Machine-learning estimates, not calculations

{"compound": "P4/nmm Ta2Se(001) on P42/mmc PtS(101)", "method": "ML-predicted r2SCAN+rVV10", "remark": "this method failed a lab check: work of separation", "work of separation [J/m²]": 0.72}
{"compound": "Cmc21 Ca3Ti2O7(110) on Pnna BiTaO4(010)", "method": "ML-predicted r2SCAN+rVV10", "work of separation [J/m²]": 0.76}
{"compound": "Pnma SrSnO3(001) on R-3c AlF3(11-20)", "method": "ML-predicted r2SCAN+rVV10", "work of separation [J/m²]": 1.55}
{"compound": "Pd7Se2 (001)/SiTe2 (01-11)", "method": "ML-predicted r2SCAN+rVV10", "work of separation [J/m²]": 1.64}
{"compound": "Ti3O (0001)/ZrMo2 (111)", "method": "ML-predicted r2SCAN+rVV10", "work of separation [J/m²]": 5.71}
{"compound": "Al (100)/LiOH (001)", "method": "ML-predicted r2SCAN+rVV10", "remark": "this method failed a lab check: work of separation", "work of separation [J/m²]": 0.21}
{"compound": "Co2B (110)/AlF3 (01-12)", "method": "ML-predicted r2SCAN+rVV10", "remark": "this method failed a lab check: work of separation", "work of separation [J/m²]": 0.77}
{"compound": "PdTe (10-10)/Ca3WO6 (010)", "method": "ML-predicted r2SCAN+rVV10", "remark": "this method failed a lab check: work of separation", "work of separation [J/m²]": 0.62}